At the ML-r2SCAN+rVV10 level, FeS3Sn2 in Pnma, orthorhombic (for T = 300 K) shows a thermal diffusivity α (lattice only) of 0.93 mm²/s. At the ML-DFT-r2SCAN level, BiO24P6Ta3 in R3, rhombohedral (for T = 300 K) shows a thermal diffusivity α (lattice only) of 0.50 mm²/s. At the ML-DFT-r2SCAN level, InS2 in C2/m, monoclinic (for T = 300 K) shows a thermal diffusivity α (lattice only) of 2.80 mm²/s. At the ML-r2SCAN+rVV10 level, Cd3Se2Te in R-3, rhombohedral (for T = 300 K) shows a thermal diffusivity α (lattice only) of 1.53 mm²/s. At the ML-r2SCAN+rVV10 level, Ba2OTe in Pmn21, orthorhombic (for T = 300 K) shows a thermal diffusivity α (lattice only) of 1.46 mm²/s. At the ML-DFT-r2SCAN level, C10H18O6 in P21/c, monoclinic (for T = 300 K) shows a thermal diffusivity α (lattice only) of 0.91 mm²/s. According to ML-DFT-r2SCAN, BiLa2S6Sc in P21/c, monoclinic (for T = 300 K) has a thermal diffusivity α (lattice only) of 0.91 mm²/s. At the ML-r2SCAN+rVV10 level, Hg4P2Se3 in P2221, orthorhombic (for T = 300 K) shows a thermal diffusivity α (lattice only) of 0.280 mm²/s. According to ML-DFT-r2SCAN, KO3Sb in Cmmm, orthorhombic (for T = 300 K) has a thermal diffusivity α (lattice only) of 2.19 mm²/s. At the ML-r2SCAN+rVV10 level, AgCl4Hg in P21/c, monoclinic (for T = 300 K) shows a thermal diffusivity α (lattice only) of 0.50 mm²/s. According to ML-DFT-r2SCAN, CdCr4MnSe8 in F-43m, cubic (for T = 300 K) has a thermal diffusivity α (lattice only) of 4.8 mm²/s. At the ML-DFT-r2SCAN level, Ag2AsCa2GaS5 in Iba2, orthorhombic (for T = 300 K) shows a thermal diffusivity α (lattice only) of 0.40 mm²/s. At the ML-DFT-r2SCAN level, B3O9Sr3Y in R-3, rhombohedral (for T = 300 K) shows a thermal diffusivity α (lattice only) of 0.51 mm²/s. According to ML-r2SCAN+rVV10, Bi2CaSe4 in R-3m, rhombohedral (for T = 300 K) has a thermal diffusivity α (lattice only) of 1.75 mm²/s. According to ML-DFT-r2SCAN, Er2Ge2O7 in C2/m, monoclinic (for T = 300 K) has a thermal diffusivity α (lattice only) of 2.47 mm²/s. At the ML-DFT-r2SCAN level, Ca3N6Ti2Zr in C2/m, monoclinic (for T = 300 K) shows a thermal diffusivity α (lattice only) of 1.95 mm²/s. According to ML-r2SCAN+U, O3ScSn in P63cm, hexagonal (for T = 300 K) has a thermal diffusivity α (lattice only) of 2.84 mm²/s. At the ML-r2SCAN+rVV10 level, O6P2Pt in C2, monoclinic (for T = 300 K) shows a thermal diffusivity α (lattice only) of 4.4 mm²/s. At the ML-DFT-r2SCAN level, Ca5PbS6 in C2/m, monoclinic (for T = 300 K) shows a thermal diffusivity α (lattice only) of 2.68 mm²/s. At the ML-DFT-r2SCAN level, Cd2Hg3S6Zn in P-1, triclinic (for T = 300 K) shows a thermal diffusivity α (lattice only) of 0.341 mm²/s. At the ML-r2SCAN+U level, Cr2SnSO8 in Cmmm (at 300 K) shows a thermal diffusivity α (lattice only) of 9.0 mm²/s. According to ML-r2SCAN+U, MgMn2O5 in Cm, monoclinic (for T = 300 K) has a thermal diffusivity α (lattice only) of 7.2 mm²/s. At the ML-r2SCAN+U level, B7O14Y3 in Cc, monoclinic (for T = 300 K) shows a thermal diffusivity α (lattice only) of 2.25 mm²/s. According to ML-DFT-r2SCAN, CaO5Se2 in P21/c, monoclinic (for T = 300 K) has a thermal diffusivity α (lattice only) of 0.52 mm²/s.